Output of a DFT surrogate for known or invented materials:

Crystal; Functional; Remark; Result
cubic BaSnO3(110) on a tetragonal CuInS2(110) substrate; ML-r²SCAN+rVV10 with HSE06 band edges; -; VBO (BaSnO3 relative to CuInS2) -2.3 eV
P-3m1 SrMg2As2(10-11) on I4/mcm TlInSe2(110); ML-r²SCAN+rVV10 with HSE06 band edges; -; VBO (SrMg2As2 relative to TlInSe2) 0.4 eV
hexagonal CaIn2P2(10-10) on an orthorhombic InGaN2(010) [wurtzite (10-10)] substrate; ML-r²SCAN+rVV10 with HSE06 band edges; -; VBO (CaIn2P2 relative to InGaN2) 1.8 eV
R-3c LaAlO3(01-12) on Im-3 IrAs3(110); ML-r²SCAN+rVV10 with HSE06 band edges; -; VBO (LaAlO3 relative to IrAs3) -3.0 eV
Fm-3m Mg2Si(110) on R-3m MgB9N(0001); ML-r²SCAN+rVV10 with HSE06 band edges; -; VBO (Mg2Si relative to MgB9N) 0.8 eV
orthorhombic Bi2GeO5(110) on a rhombohedral GaF3(01-12) substrate, coincidence cell 2; ML-r²SCAN+rVV10 with HSE06 band edges; -; VBO (Bi2GeO5 relative to GaF3) 5.4 eV
cubic NbRuSb(110) on a monoclinic SrBi2O4(100) substrate; ML-r²SCAN+rVV10 with HSE06 band edges; -; VBO (NbRuSb relative to SrBi2O4) 2.8 eV
rhombohedral GeTe(11-20) on a trigonal SrZn2As2(0001) substrate; ML-r²SCAN+rVV10 with HSE06 band edges; -; VBO (GeTe relative to SrZn2As2) 0.0 eV
rhombohedral KDyS2(0001) on a rhombohedral Ba3As2O8(01-12) substrate; ML-r²SCAN+rVV10 with HSE06 band edges; 4f levels left out; VBO (KDyS2 relative to Ba3As2O8) 4.0 eV
orthorhombic SiSe2(100) on a hexagonal Si3N4(10-10) substrate; ML-r²SCAN+rVV10 with HSE06 band edges; -; VBO (SiSe2 relative to Si3N4) -0.1 eV
chalcopyrite CuAlTe2(110) on a C-type Gd2O3(110) substrate; ML-r²SCAN+rVV10 with HSE06 band edges; 4f levels left out; VBO (CuAlTe2 relative to Gd2O3) 2.9 eV
Fm-3m Rb2O(110) on R-3m RbYS2(11-20), fit 2; ML-r²SCAN+rVV10 with HSE06 band edges; -; VBO (Rb2O relative to RbYS2) 0.5 eV
Pm-3m Sr3BiN(110) on Pnma ScAlO3(001); ML-r²SCAN+rVV10 with HSE06 band edges; -; VBO (Sr3BiN relative to ScAlO3) 4.7 eV
orthorhombic SrCaSn(100) on a cubic PbTe(100) substrate; ML-r²SCAN+rVV10 with HSE06 band edges; -; VBO (SrCaSn relative to PbTe) 0.8 eV
hexagonal GaS(0001) on a trigonal BaZnO2(10-12) substrate, coincidence cell 2; ML-r²SCAN+rVV10 with HSE06 band edges; -; VBO (GaS relative to BaZnO2) 0.0 eV
InSe(0001) [P63/mmc] on a cubic GaN(100) substrate; ML-r²SCAN+rVV10 with HSE06 band edges; -; VBO (InSe relative to GaN) 1.2 eV
vacancy-ordered double perovskite Cs2ZrCl6(111) on a hexagonal MoTe2(0001) substrate, coincidence cell 2; ML-r²SCAN+rVV10 with HSE06 band edges; -; VBO (Cs2ZrCl6 relative to MoTe2) -2.8 eV
orthorhombic Sr2Ge(001) on a cubic Si(100) substrate, coincidence cell 2; ML-r²SCAN+rVV10 with HSE06 band edges; -; VBO (Sr2Ge relative to Si) 0.3 eV
cubic TbNiSb(110) on a trigonal SiO2(10-11) substrate, coincidence cell 2; ML-r²SCAN+rVV10 with HSE06 band edges; 4f levels left out; VBO (TbNiSb relative to SiO2) 4.7 eV
orthorhombic RuGa2(010) on a rhombohedral CdCN2(11-20) substrate; ML-r²SCAN+rVV10 with HSE06 band edges; -; VBO (RuGa2 relative to CdCN2) 1.9 eV
tetragonal CuAlS2(110) on a cubic SrF2(111) substrate; ML-r²SCAN+rVV10 with HSE06 band edges; -; VBO (CuAlS2 relative to SrF2) 4.9 eV
α-SrTa2O6(100) on a cubic YN(100) substrate; ML-r²SCAN+rVV10 with HSE06 band edges; -; VBO (SrTa2O6 relative to YN) -3.9 eV
cubic Mg2Sn(111) on a monoclinic TaON(11-1) substrate; ML-r²SCAN+rVV10 with HSE06 band edges; -; VBO (Mg2Sn relative to TaON) 3.1 eV
tetragonal LaOCl(001) on a rhombohedral KDyS2(0001) substrate, coincidence cell 2; ML-r²SCAN+rVV10 with HSE06 band edges; 4f levels left out; VBO (LaOCl relative to KDyS2) -4.9 eV
rhombohedral Sb2TeSe2(0001) on a monoclinic Ba2ZnO3(001) substrate; ML-r²SCAN+rVV10 with HSE06 band edges; -; VBO (Sb2TeSe2 relative to Ba2ZnO3) 1.0 eV
orthorhombic LiB3O5(100) on a tetragonal CuInS2(101) substrate; ML-r²SCAN+rVV10 with HSE06 band edges; -; VBO (LiB3O5 relative to CuInS2) -4.3 eV
cubic CuBr(110) on an orthorhombic LaCrO3(100) substrate; ML-r²SCAN+rVV10 with HSE06 band edges; -; VBO (CuBr relative to LaCrO3) 1.3 eV
R-3 NiTiO3(0001) on Fm-3m PbSe(110); ML-r²SCAN+rVV10 with HSE06 band edges; -; VBO (NiTiO3 relative to PbSe) -2.3 eV
P-4m2 AlInP2(100) [zincblende (110)] on Fm-3m NaF(100), fit 2; ML-r²SCAN+rVV10 with HSE06 band edges; -; VBO (AlInP2 relative to NaF) 5.0 eV
monoclinic HfSe3(101) on an orthorhombic BaTiO3(100) substrate; ML-r²SCAN+rVV10 with HSE06 band edges; -; VBO (HfSe3 relative to BaTiO3) 2.8 eV
cubic CaSe(100) on a cubic SrZrO3(110) substrate; ML-r²SCAN+rVV10 with HSE06 band edges; -; VBO (CaSe relative to SrZrO3) 2.1 eV
orthorhombic Ca2Si(011) on a hexagonal GaS(0001) substrate; ML-r²SCAN+rVV10 with HSE06 band edges; -; VBO (Ca2Si relative to GaS) 2.0 eV